ML estimates for materials that may not exist:

At the ML-r2SCAN+D4 level, YNb2Ir2 (space group I4/mmm) shows a shear modulus of 57 GPa. According to ML-HSE06 with spin–orbit coupling, GaAsP (P fraction 0.3125)/AlAs on a (110) Ge substrate (remark: this method failed a lab check) has a conduction band discontinuity ΔE_c (positive if higher in AlAs) of -0.02 eV. According to ML-DFT-r2SCAN, monoclinic InPt2Pd8 (space group C2/m) has a shear modulus of 53 GPa. According to ML-r2SCAN+rVV10 with HSE06 band edges, a Hf(10-10)/KAuO2(011) Schottky contact (remark: this method failed a lab check) has an electron injection barrier of 0.91 eV.